These calculated values have been blurred a little, so none is exact

approximate HSE06 gives a nearest-neighbor pair of S replacing an O atom and a Mg atom occupying a Hf site in monoclinic HfO2 a charge-conserving binding energy for Mg_Hf(-2) + S_O(0) → Mg_Hf–S_O(-2) of 1.04 eV.